Machine-learning estimates (not simulated directly)

With ML-r2SCAN, we obtain for MoRe on amorphous HfO2 with 7 O/nm² between them (remark: a learned potential made the glass; this method failed a lab check) an effective work function (EWF) of 4.65 eV.
Calculations on crystalline WHfN$_{2}$ on an amorphous Al$_{2}$O$_{3}$ substrate with ML-r2SCAN (remark: a learned potential made the glass; this method failed a lab check) yield an effective work function (EWF) of 4.65 eV.
With ML-r2SCAN, we obtain for crystalline WPt on an amorphous ZrO$_{2}$ substrate (remark: a learned potential made the glass; this method failed a lab check) an effective work function (EWF) of 4.40 eV.
Calculations on Sb$_{3}$Ir on an amorphous HfO$_{2}$ substrate with ML-r2SCAN (remark: a learned potential made the glass; this method failed a lab check) yield an effective work function (EWF) of 4.76 eV.
With ML-r2SCAN, we obtain for crystalline Cu$_{3}$Ta on an amorphous Al$_{2}$O$_{3}$ substrate, with 4.5 O/nm² at the interface (remark: a learned potential made the glass; this method failed a lab check) an effective work function (EWF) of 4.63 eV.
Calculations on OsZr on amorphous SiO2 with ML-r2SCAN (remark: a learned potential made the glass; this method failed a lab check) yield an effective work function (EWF) of 3.59 eV.
Calculations on largely disordered HfLu on an amorphous HfO$_{2}$ substrate with ML-r2SCAN (remark: a learned potential made the glass; this method failed a lab check) yield an effective work function (EWF) of 3.42 eV.
Calculations on crystalline Ti$_{3}$ZrC$_{4}$ on an amorphous ZrO$_{2}$ substrate with ML-r2SCAN (remark: a learned potential made the glass; this method failed a lab check) yield an effective work function (EWF) of 4.57 eV.
With ML-r2SCAN, we obtain for NiTl on an amorphous ZrO$_{2}$ substrate, with 4.5 O/nm² at the interface (remark: a learned potential made the glass; this method failed a lab check) an effective work function (EWF) of 4.64 eV.
With ML-r2SCAN, we obtain for crystalline Nb3Ni on amorphous HfO2 (remark: a learned potential made the glass; this method failed a lab check) an effective work function (EWF) of 3.85 eV.
With ML-r2SCAN, we obtain for CaSr on amorphous ZrO2 (remark: a learned potential made the glass; this method failed a lab check) an effective work function (EWF) of 3.50 eV.
Calculations on crystalline Al3Ir on amorphous ZrO2 with 2 O/nm² between them with ML-r2SCAN (remark: a learned potential made the glass; this method failed a lab check) yield an effective work function (EWF) of 3.61 eV.
Calculations on CuSc on an amorphous Al$_{2}$O$_{3}$ substrate, with 7 O/nm² at the interface with ML-r2SCAN (remark: a learned potential made the glass; this method failed a lab check) yield an effective work function (EWF) of 3.46 eV.
With ML-r2SCAN, we obtain for MgW on an amorphous HfO$_{2}$ substrate (remark: a learned potential made the glass; this method failed a lab check) an effective work function (EWF) of 3.31 eV.
With ML-r2SCAN, we obtain for crystalline Hf$_{3}$PtN$_{4}$ on an amorphous Al$_{2}$O$_{3}$ substrate, with 4.5 O/nm² at the interface (remark: a learned potential made the glass; this method failed a lab check) an effective work function (EWF) of 4.59 eV.
With ML-r2SCAN, we obtain for Ru$_{3}$Tl on an amorphous HfO$_{2}$ substrate (remark: a learned potential made the glass; this method failed a lab check) an effective work function (EWF) of 4.17 eV.
Calculations on crystalline Ni$_{3}$W on an amorphous HfO$_{2}$ substrate, with 4.5 O/nm² at the interface with ML-r2SCAN (remark: a learned potential made the glass; this method failed a lab check) yield an effective work function (EWF) of 4.76 eV.
With ML-r2SCAN, we obtain for crystalline Nb$_{3}$YN$_{4}$ on an amorphous Al$_{2}$O$_{3}$ substrate (remark: a learned potential made the glass; this method failed a lab check) an effective work function (EWF) of 3.67 eV.
With ML-r2SCAN, we obtain for crystalline Pd on an amorphous HfSiO$_{4}$ substrate (remark: a learned potential made the glass; this method failed a lab check) an effective work function (EWF) of 5.40 eV.
With ML-r2SCAN, we obtain for crystalline Zr$_{3}$NbC$_{4}$ on an amorphous HfO$_{2}$ substrate, with 2 O/nm² at the interface (remark: a learned potential made the glass; this method failed a lab check) an effective work function (EWF) of 3.63 eV.
Calculations on crystalline W$_{3}$Al on an amorphous ZrO$_{2}$ substrate, with 4.5 O/nm² at the interface with ML-r2SCAN (remark: a learned potential made the glass; this method failed a lab check) yield an effective work function (EWF) of 4.08 eV.
With ML-r2SCAN, we obtain for crystalline Ni$_{3}$Hf on an amorphous HfO$_{2}$ substrate (remark: a learned potential made the glass; this method failed a lab check) an effective work function (EWF) of 3.93 eV.
Calculations on largely disordered Y$_{3}$Ru on an amorphous ZrO$_{2}$ substrate with ML-r2SCAN (remark: a learned potential made the glass; this method failed a lab check) yield an effective work function (EWF) of 3.50 eV.
With ML-r2SCAN, we obtain for crystalline Mo$_{3}$ZrC$_{4}$ on an amorphous Al$_{2}$O$_{3}$ substrate (remark: a learned potential made the glass; this method failed a lab check) an effective work function (EWF) of 4.04 eV.